Estimates, from a fitted model

For each compound: ML-estimated band gap [eV]; ML-estimated bulk modulus [GPa]
SrCdGe2O6, 4.1 97
Ga2Sc2SiO8 (space group C2/m), 5.6 174
K2Se0.03Re0.97Cl6, 2.1 17.0
LaAlTa2O8, 4.2 158
Cu1.85Hg0.132Zn0.528Cd0.44SnS4.1, 1.3 68
Sr2TlCu0.9Co0.1O5.24, 1.4 116
Sr3Re2NiS11, 0.9 46.6
Ca3NdInS6, 2.7 60
Sr0.61Sn0.39Se0.94Te0.06, 1.4 39.8
CsSbTe0.8S1.2 (space group P21), 1.4 15.9
EuRbTe2O6, 2.5 43.8
HSe2, 2.1 13.1
Ag0.16Cu2.84PS4, 2.4 90
AgErS2, 2.5 65
Sn2Rb3P5S18, 2.7 16.0
Cu2Rb2TeO4 (space group P42/mcm), 2.5 30.7